Output of a DFT surrogate for real and hypothetical materials (not simulated directly):

Task: estimate the ML-r²SCAN+rVV10 result for amorphous (La2O3)0.351(SiO2)0.649 (remark: a learned potential made the glass).
Answer: density 4.8 g/cm³

Q: What does ML-r2SCAN give for InNiPdPt (F-43m)?
A: The estimated band gap is 0.0 eV.

Task: estimate the ML-r²SCAN+rVV10 result for KAl4ZnAsP4 (Imm2).
Answer: hole mass 0.7 m_e

Task: estimate the ML-r²SCAN+rVV10 result for Pb(111) on HfGeO4(001) (scheelite structure) (remark: this method failed a lab check).
Answer: work of separation 0.4 J/m²

Task: estimate the ML-HSE06 result for the (212) face of O5Sc2Sn (P21/c) (from the bulk band edges).
Answer: ionization potential 7.8 eV

Q: What does ML-r2SCAN give for In3TcTe4 (P42/nmc)?
A: The shear modulus is 15 GPa.

Task: estimate the ML-r²SCAN+rVV10 result for amorphous Ga16Y14Te62S8 (at.%) (remark: a learned potential made the glass).
Answer: density 5.3 g/cm³

Task: estimate the ML-r²SCAN+rVV10 with HSE06 band edges result for TeO2(110) covered by Pt(110) (remark: this method failed a lab check).
Answer: electron barrier 2.3 eV

Q: What does ML-HSE06 with spin–orbit coupling give for the MgS–GaAs0.75Sb0.25 heterointerface, (001) orientation, at the in-plane lattice constant of GaAs (remark: this method failed a lab check)?
A: The electron barrier from the first layer into the second is -0.5 eV.

Task: estimate the ML-r2SCAN result for the (20-21) face of Fe (iron) (P63/mmc).
Answer: work function 4.4 eV

Q: What does ML-r²SCAN with HSE06's shift give for amorphous As11Se28S61 (at.%) (remark: a learned potential made the glass; this method failed a lab check)?
A: The estimated Tauc gap is 2.0 eV.

Q: What does ML-r²SCAN+rVV10 give for AgAl7In3Sb7Te25 (P21/m)?
A: The hole mass is 1.1 m_e.

Q: What does ML-r²SCAN+rVV10 with HSE06 band edges give for I4/mmm Mn2Au(110) on R-3m Sr2NI(0001) (remark: this method failed a lab check)?
A: The electron barrier is 0.9 eV.

Task: estimate the ML-r2SCAN result for AgZn on BP(001).
Answer: interface energy 1.1 J/m²

Q: What does an ML model of a dielectric-dependent hybrid with spin–orbit coupling give for Sr0.5Ca0.5HfO3/NaTa0.5Sb0.5O3 on BaTi0.25Ge0.75O3(001) (remark: this method failed a lab check)?
A: The electron barrier from the first layer into the second is -1.5 eV.

Q: What does ML-r²SCAN+rVV10 give for AlHgI4 (P-1)?
A: The hole mass is 2.1 m_e.